Source of all values: a machine-learned model estimating the named method's output, not calculations or measurements. Some random noise has been added.

Q: What is the ML-predicted HSE06 binding energy (cost of moving the two defects far apart, all species neutral) for a pair of adjacent defects in In0.5Ga0.5As, with In and Ga in alternate (001) planes (the real alloy is mostly random) comprising the Re_In substitutional defect and Sn occupying one In site? A: 0.3 eV.
What does ML-predicted HSE06 give for the binding energy (neutral pair relative to its separate neutral parts, positive if bound) of one Ti atom in an interstitial position adjacent to an interstitial Pd atom in CdTe? 1.69 eV.
The short answer is that the ML-predicted HSE06 pair dissociation energy (energy needed to split the neutral pair into isolated neutral defects) for the 1NN complex of an interstitial Hf atom with one Co atom in place of a host Si atom in HfSiO4 (I41/amd) is 9.0 eV.
With the ML-predicted HSE06 functional, the binding energy (neutral pair relative to its separate neutral parts, positive if bound) for C occupying one O site and interstitial Cl on neighbouring sites in quartz-type GeO2 works out to about 3.8 eV.
The entry for the nearest-neighbour configuration of substitutional Fe on the C site and a single C interstitial in C records the ML-predicted HSE06 pair stabilization energy (energy saved by combining two neutral defects into a neutral complex) as about 2.16 eV.
Estimated pair dissociation energy (energy needed to split the neutral pair into isolated neutral defects) for the 1NN complex of Nb on the Sr sublattice with a single Pt interstitial in SrTiO3 (I4/mcm) (ML-predicted HSE06): about 2.2 eV.
Going by ML-predicted HSE06, the defect-pair binding energy (all species neutral, positive for attraction) for the nearest-neighbour configuration of Se on the O sublattice and a single Zr interstitial in TiO2 (P42/mnm) should be -0.15 eV.
Entry for Ni at an interstitial site next to Ti at an interstitial site in bixbyite In2O3: ML-predicted HSE06 defect binding energy (pair and separate parts all uncharged, positive means bound) = about 1.1 eV.
In the ML-predicted HSE06 description of Bi on the P sublattice with the S-on-P substitution as its nearest neighbour in zinc-blende GaP (remark: all defects neutral), the binding energy is about 0.6 eV.
System: the nearest-neighbour configuration of an interstitial Fe atom and a single Sc atom replacing Si in orthorhombic Si2N2O (remark: all defects neutral); functional: ML-predicted HSE06; pairwise binding energy: 5.0 eV.
Turning to interstitial vanadium captured by an empty O lattice site in La2O3 (P-3m1), the ML-predicted HSE06 binding energy (drop in energy from two distant neutral defects to one neutral pair) amounts to 1.5 eV.
Going by ML-predicted HSE06, the pair binding energy for a pair of adjacent defects in orthorhombic Si2N2O comprising a single Mo interstitial and substitutional Li on the Si site (remark: all defects neutral) should be 7.4 eV.
Within the ML-predicted HSE06 approximation, the binding energy (separated minus paired, all defects neutral) for a single O atom replacing N in the first coordination shell of the Zn interstitial in cubic BN takes the value 1.4 eV.
The ML-predicted HSE06 functional places the pairwise binding energy for the Mn interstitial with the As_O substitutional defect as its nearest neighbour in bixbyite In2O3 (remark: all defects neutral) at about 2.34 eV.
If ML-predicted HSE06 is used for Re at a site normally held by Zr and the Zr interstitial side by side in zircon, ZrSiO4, the resulting binding energy (cost of moving the two defects far apart, all species neutral) is 6.7 eV.
